## YAl12 in I4/mmm
ML-r2SCAN meta-GGA results
plasma frequency: 6.72 eV

## V<sub>2</sub>AlDy<sub>2</sub>Te<sub>10</sub>Se<sub>6</sub> in No. 2
ML-r²SCAN+rVV10 results
plasma frequency: 1.61 eV

## Au3Ge2 in Ibam
ML-r2SCAN meta-GGA results
plasma frequency: 5.17 eV

## TbPdCu4 in P-6m2
ML-r2SCAN meta-GGA results
plasma frequency: 4.99 eV

## Au<sub>2</sub>Rh<sub>2</sub>BiTm<sub>3</sub> in No. 164
ML-r²SCAN+rVV10, from the Fermi surface results
mean plasma frequency: 3.54 eV

## Th<sub>3</sub>Cs<sub>2</sub>S<sub>6</sub> in No. 12
ML-r2SCAN meta-GGA results
plasma energy in r2SCAN: 1.59 eV

## Ba4AuS3 in Pmmm
ML-r²SCAN+rVV10 results
plasma frequency: 2.10 eV

## Zr3PtAl3 in P312
ML-r2SCAN meta-GGA results
plasma frequency: 2.47 eV

## ZrIrPtZn in I-4m2
ML-r2SCAN meta-GGA results
plasma frequency: 5.36 eV

## Ba<sub>4</sub>Sb<sub>3</sub>O<sub>10</sub> in No. 139
ML-r2SCAN meta-GGA results
plasma frequency: 3.07 eV

## AuNiY<sub>2</sub> in No. 38
ML-r2SCAN meta-GGA results
plasma frequency: 4.09 eV

## InPd<sub>2</sub>Np<sub>2</sub> in No. 127
ML-r2SCAN meta-GGA results
plasma frequency: 2.34 eV

## Cd<sub>3</sub>Au<sub>2</sub>K in No. 44
ML-r2SCAN meta-GGA results
plasma frequency: 5.07 eV

## Sn<sub>6</sub>Ga<sub>2</sub>In<sub>14</sub>ZnMg<sub>5</sub> in No. 115
ML-r2SCAN meta-GGA results
plasma frequency: 5.60 eV

## Ga<sub>3</sub>Ir<sub>2</sub>Ru in No. 65
ML-r2SCAN meta-GGA results
plasma frequency: 5.55 eV

## Al<sub>2</sub>Mo<sub>3</sub>Si<sub>4</sub> in No. 5
ML-r²SCAN, from the Fermi surface results
mean plasma frequency: 2.63 eV

## HfZr<sub>2</sub>N in No. 123
ML-r²SCAN, from the Fermi surface results
mean plasma frequency: 4.21 eV

## V<sub>2</sub>InO<sub>5</sub> in No. 15
ML-r2SCAN meta-GGA results
plasma frequency: 0.84 eV

## Nb<sub>4</sub>Ti<sub>5</sub>Hf in No. 123
ML-r2SCAN meta-GGA results
plasma frequency: 3.99 eV

## Cd<sub>4</sub>Zn<sub>3</sub>Mg<sub>2</sub>Sb<sub>6</sub> in No. 123
ML-r2SCAN meta-GGA results
plasma frequency: 1.83 eV

## NbTi<sub>2</sub>Si in No. 63
ML-r2SCAN meta-GGA results
plasma frequency: 3.19 eV

## Au<sub>12</sub>CoAl<sub>6</sub>Y<sub>17</sub> in No. 194
ML-r2SCAN meta-GGA results
plasma frequency: 1.78 eV

## HfSr<sub>3</sub>Ba in No. 31
ML-r²SCAN+rVV10 results
plasma frequency: 1.28 eV

## MgV9CrPS9 in R3m
ML-r²SCAN+rVV10 results
plasma frequency: 1.00 eV

## SrCa3Zr4Ni16 in P63mc
ML-r2SCAN meta-GGA results
plasma frequency: 2.07 eV

## RuNi<sub>2</sub>Y<sub>4</sub> in No. 12
ML-r2SCAN meta-GGA results
plasma frequency: 2.98 eV

## Rh<sub>3</sub>LaGe<sub>2</sub> in No. 74
ML-r²SCAN, from the Fermi surface results
mean plasma frequency: 2.57 eV

## BaPt6Si4 in P1
ML-r2SCAN meta-GGA results
plasma frequency: 2.63 eV

## B1 neptunium monosulfide
ML-r²SCAN+rVV10 results
plasma frequency: 4.60 eV

## Al<sub>4</sub>Si<sub>3</sub>OsW<sub>3</sub> in No. 153
ML-r2SCAN meta-GGA results
plasma frequency: 2.21 eV

## CuCrTiS4 in Imma
ML-r2SCAN meta-GGA results
plasma frequency: 0.52 eV

## SnZn<sub>22</sub>Zr<sub>6</sub>Ca<sub>6</sub> in No. 40
ML-r2SCAN meta-GGA results
plasma frequency: 2.14 eV